Machine-learning estimates, not calculations

formula	symmetry	system	method	result
AlN	-	Sb_int in the +3 charge state, wurtzite	ML-predicted r2SCAN	migration barrier 2.02 eV
CdTe	F-43m	Te-site S with an adjacent Te vacancy in charge state +1, zinc-blende	estimated r2SCAN	long-range migration barrier 1.41 eV